At the ML-r²SCAN level, Pd6 Sb1 Te2 in No. 107 shows a formation energy per atom of -0.3 eV atom⁻¹.